1. Mn3Ta2Se8 [Pbam]: ML-r2SCAN transport spin polarization -27 %
2. La2Cu2ScO4Se2 [I4/mmm]: ML-r2SCAN+rVV10 modulus of hydrostatic compression 79 GPa
3. monoclinic Bi5FrS8 [No. 12]: ML-r2SCAN non-SOC r2SCAN band gap 1.46 eV
4. triclinic C11H11IN2O2 [No. 2]: ML-r2SCAN non-SOC r2SCAN band gap 2.29 eV